formula; symmetry; theory; result
tetragonal Y15Co6GeB7; #119; ML-DFT (r2SCAN); volume 19.4 Å^3/atom
monoclinic Zr3ScNi2Se15; #8; ML-r²SCAN+rVV10; bulk modulus under hydrostatic loading 33 GPa